amorphous Sb40Ge20S40 by ML-r²SCAN with HSE06's shift (remark: a learned potential made the glass; this method failed a lab check) => predicted Tauc-plot optical bandgap 0.61 eV
amorphous Nb18S82 by ML-r²SCAN with HSE06's shift (remark: a learned potential made the glass; this method failed a lab check) => predicted Tauc-plot optical bandgap 1.70 eV
amorphous 75ZrO2-19HfO2-6SiO2 (mol%) by ML-r²SCAN with HSE06's shift (remark: a learned potential made the glass; this method failed a lab check) => predicted Tauc-plot optical bandgap 5.16 eV
amorphous Zr6Se61Te33 by ML-r²SCAN with HSE06's shift (remark: a learned potential made the glass; this method failed a lab check) => predicted Tauc-plot optical bandgap 0.86 eV